A fitted model's guesses for real and hypothetical materials

We ran ML-r2SCAN+rVV10 on Al4Bi3As (space group P-43m, #215) and found that its modulus of rigidity (G) is 28.8 GPa.